Learned estimates of DFT results for known or invented materials (not calculations):

Task: estimate the ML-r2SCAN + SOC result for Cu<sub>2</sub>BaS<sub>4</sub> in P2<sub>1</sub>/m.
Answer: valence-band spin-splitting strength α<sub>v</sub> 0.0000 eV Å

Task: estimate the ML-r2SCAN + SOC result for La2PI2F in Ibam.
Answer: valence-band spin-splitting strength α<sub>v</sub> 0.0000 eV Å

Task: estimate the ML-r2SCAN + SOC result for HfCrBaN<sub>4</sub> in P2<sub>1</sub>/m.
Answer: valence-band spin-splitting strength α<sub>v</sub> 0.0000 eV Å

Q: What does ML-r2SCAN + SOC give for SrLiF<sub>3</sub> in Pm-3m?
A: The valence-band spin-splitting strength α<sub>v</sub> is 0.0000 eV Å.

Task: estimate the ML-r2SCAN + SOC result for AlLa<sub>2</sub>KSe<sub>5</sub> in I4/mcm.
Answer: valence-band spin-splitting strength α<sub>v</sub> 0.0000 eV Å

Task: estimate the ML-r2SCAN + SOC result for Sr2CaMgZr4O12 in P21/c.
Answer: valence-band spin-splitting strength α<sub>v</sub> 0.0000 eV Å

Q: What does ML-r2SCAN + SOC give for TiS<sub>2</sub>O<sub>8</sub> in C2/m?
A: The valence-band spin-splitting strength α<sub>v</sub> is 0.0000 eV Å.

Task: estimate the ML-r2SCAN + SOC result for CdMgB<sub>24</sub>I<sub>2</sub>Br<sub>2</sub> in Pnma.
Answer: valence-band spin-splitting strength α<sub>v</sub> 0.0000 eV Å